Estimates from a network trained on simulations for materials that may not exist (not first-principles results).

an ML model of the study of a defect (r²SCAN+rVV10, against HSE06's band edges) predicts that a Cu interstitial in Ag₃TaTe₄ (space group P-43m) (remark: further charges may be stable) has a mid-gap defect formation energy in the most favourable chemical-potential limit of 1.22 eV. ML-r²SCAN+rVV10 gives the zinc(0001)–wurtzite-type zinc oxide (10−10) interface (remark: this method failed a lab check) a work of interfacial separation per unit area of 1.07 J/m^2. ML-r²SCAN and r²SCAN+rVV10 gives Ca2MnAlS5 (space group Cmc21) a total (electronic + ionic) dielectric constant of 16.8. ML-PBEsol gives Hf5ZrZn4 (space group P-4m2) an E_form of -0.17 eV/atom.